Note: every value here is a machine-learned estimate of the named method's result; none was calculated or measured. Some random noise has been added.

Modelling Bi incorporated on the Te sublattice adjacent to Au at an interstitial site in cubic CdTe with estimated hybrid DFT (HSE06), one finds that the complex binding energy (positive means attraction) for neutral defects is 0.94 eV.
Question: For Br on Te's site next to Si on Zn's site in ZnTe (F-43m), what is the Eb (positive means attraction) for neutral pair from neutral constituents in estimated hybrid DFT (HSE06)? Answer: 1.0 eV.
Estimated relaxed interfacial work of separation for Ta(110) in contact with HfO2(-111) (baddeleyite type) across an interface containing 3/4 ML of C (remark: this method failed a lab check: a work of adhesion's change between two substrates) (estimated r2SCAN+rVV10): about 1.6 J m⁻².
In this work, the binding energy E_b (positive if bound) for neutral defects for Nb on Si's site next to vanadium on Si's site in zinc-blende SiGe (F-43m, an ordered alloy) at the estimated hybrid DFT (HSE06) level is 0.82 eV.
